Properties predicted by machine learning for possibly hypothetical materials:

Within ML-r2SCAN meta-GGA, trigonal NiFeAs (P3̄m1) is found to have a real part of the relative permittivity at 633 nm of 0.
Within ML-r2SCAN meta-GGA, monoclinic Sr₂NiP₂ (C2/m) is found to have a real part of the relative permittivity at 633 nm of 5.
Within ML-r2SCAN meta-GGA, hexagonal WCo₂RuSi₄ (P6̄m2) is found to have a real part of the relative permittivity at 633 nm of 6.
rhombohedral Sr₃Ca₂GaNi₃Rh₂ (R3̄m) was studied in ML-r2SCAN meta-GGA, where its real part of the relative permittivity at 633 nm equals -2.
Within ML-r2SCAN meta-GGA, tetragonal CuRhMnO (P4/nmm) is found to have a real part of the relative permittivity at 633 nm of 2.
orthorhombic CaLaZnSi₃ (Fmmm) was studied in ML-r2SCAN meta-GGA, where its real part of the relative permittivity at 633 nm equals 2.
Within ML-r2SCAN meta-GGA, orthorhombic Ti₈CrSb₂ (Immm) is found to have a real part of the relative permittivity at 633 nm of 4.
rhombohedral Fe₄Co (R3̄m) was studied in ML-r2SCAN meta-GGA, where its real part of the relative permittivity at 633 nm equals -2.
Within ML-r2SCAN meta-GGA, monoclinic Sc₆BiCo₃As₂ (C2/m) is found to have a real part of the relative permittivity at 633 nm of 9.
cubic Mg₄RhNi (F4̄3m) was studied in ML-r2SCAN meta-GGA, where its real part of the relative permittivity at 633 nm equals -6.
Within ML-r2SCAN meta-GGA, Mg5Ag4Ga (P4/mmm) is found to have a real part of the relative permittivity at 633 nm of -25.
Within ML-r2SCAN meta-GGA, tetragonal IrPdZn₄ (I4₁/a) is found to have a real part of the relative permittivity at 633 nm of -5.
Within ML-r2SCAN meta-GGA, tetragonal LaAu₂As₂ (P4/nmm) is found to have a real part of the relative permittivity at 633 nm of 5.
Within ML-r2SCAN+rVV10, monoclinic Sr₁₀LiTlZn₇Ag₇Pt₇ (C2/m) is found to have a real part of the relative permittivity at 633 nm of -7.
Within ML-r2SCAN meta-GGA, cubic TiIr₂Zn (Fm3̄m) is found to have a real part of the relative permittivity at 633 nm of 10.
Within ML-r2SCAN+rVV10, La8AsP3Te4 (R-3m) is found to have a real part of the relative permittivity at 633 nm of 7.
orthorhombic Ba₄Pt₃Cu (Pmm2) was studied in ML-r2SCAN meta-GGA, where its real part of the relative permittivity at 633 nm equals 5.
Within ML-r2SCAN meta-GGA, tetragonal La₂MgTaC (P4mm) is found to have a real part of the relative permittivity at 633 nm of -5.
Within ML-r2SCAN meta-GGA, orthorhombic MgNi₃Al₂ (Cmmm) is found to have a real part of the relative permittivity at 633 nm of -2.
KIr4P8 (F-43m) was studied in ML-r2SCAN meta-GGA, where its real part of the relative permittivity at 633 nm equals 15.
tetragonal Zr₃CoSn₅Se₁₂ (I4/mmm) was studied in ML-r2SCAN meta-GGA, where its real part of the relative permittivity at 633 nm equals 11.
orthorhombic Sr₃Ni₂Sn₃N₃ (Pmc2₁) was studied in ML-r2SCAN+rVV10, where its real part of the relative permittivity at 633 nm equals 4.
orthorhombic CuPd₅Au₆ (Cmmm) was studied in ML-r2SCAN meta-GGA, where its real part of the relative permittivity at 633 nm equals -8.
Within ML-r2SCAN meta-GGA, orthorhombic Mg₆Ni₂Ga (Immm) is found to have a real part of the relative permittivity at 633 nm of -14.